ML-r²SCAN on a learned potential's paths predicts that Hf diffusion via vacancies in HfSi3 in #63 (path: the easiest) has a migration barrier of 2.65 eV. ML-r²SCAN+rVV10 predicts that a-Sb35Ga35Te30 (remark: a learned potential made the glass) has a density of 5.70 g/cm³.